Estimates, from a fitted model

# ML-estimated bandgap [electron-volts]; ML-estimated atomic volume Ω [Å³ per atom]
TlH6C2SeBr3, 2.59 17.5
Ge0.3Sn0.7O2, 3.87 11.1
Gd4Sn(SeO)4, 1.26 19.7
I-42d NiB2Te4, 0.69 21
LiCr2Ga7O17, 2.87 12.1
TlHS, 2.10 21
Cr2Br2O, 2.20 20
C2/m Ge2S7Yb2, 2.30 23
HgBi2Se4, 0.60 28
Fe0.9Ga1.1O3, 2.34 10.3
RbIn(SiSe3)2, 2.35 28
P63/mmc SMo2O3, 1.86 12.6
K2Ge3(SbS5)2, 2.38 26
Li5EuV2Sb2O13, 2.17 10.7
anti-bixbyite cadmium nitride, 0.46 15.5
Na2BiO3, 1.88 13.8